{"formula": "SnCdGeTe4", "sg": "C2, #5", "xc": "ML-r2SCAN + SOC", "valence-band spin splitting [meV]": 76.48}
{"formula": "Mg2Ti3O8", "sg": "C2/m, #12", "xc": "ML-r2SCAN + SOC", "valence-band spin splitting [meV]": 0.00}